Neural-network predictions (not first-principles results):

ML-r²SCAN gives Sc6BiO2S3 in C2/m an absorption of a small sphere in water (700 to 1350 nm) of 8.2 μm²/μm³. ML-r²SCAN gives the Ag-Ir-Mg compound AgIr2Mg5 in Immm an absorption of a small sphere in water (700 to 1350 nm) of 5.2 μm²/μm³. ML-r2SCAN+rVV10 gives Pd2TlSe6 (palladium thallium selenide) in C2/m an absorption of a small sphere in water (700 to 1350 nm) of 4.1 μm²/μm³. ML-r²SCAN gives Pt2TiRh5B2 (platinum titanium rhodium boride) in P4/mbm an absorption of a small sphere in water (700 to 1350 nm) of 4.0 μm²/μm³. ML-r²SCAN gives the Fe-Bi-Pt compound Fe16Bi21Pt3 in I4/mmm an absorption of a small sphere in water (700 to 1350 nm) of 4.1 μm²/μm³. ML-r²SCAN predicts that Hf2AlN3 (hafnium aluminum nitride) in I4/mmm has an absorption of a small sphere in water (700 to 1350 nm) of 5.1 μm²/μm³. ML-r²SCAN predicts that the Sc-Ta-Mo compound ScTa4Mo5 in P4/mmm has an absorption of a small sphere in water (700 to 1350 nm) of 4.1 μm²/μm³. ML-r²SCAN predicts that the Ca-Zn-In compound Ca2ZnIn8 in P4/mmm has an absorption of a small sphere in water (700 to 1350 nm) of 2.1 μm²/μm³. ML-r²SCAN predicts that the Hf-Na-Ga compound Hf2Na3Ga in P6_3/mmc has an absorption of a small sphere in water (700 to 1350 nm) of 5.7 μm²/μm³. ML-r²SCAN predicts that Cr4Ge2O in P6/mmm has an absorption of a small sphere in water (700 to 1350 nm) of 5.4 μm²/μm³. ML-r²SCAN predicts that BaCu6Si2 (barium copper silicide) in P4/mmm has an absorption of a small sphere in water (700 to 1350 nm) of 5.6 μm²/μm³. ML-r²SCAN gives the Mg-Zr-Zn-Au compound Mg3Zr2Zn10Au9 in Pm an absorption of a small sphere in water (700 to 1350 nm) of 3.7 μm²/μm³.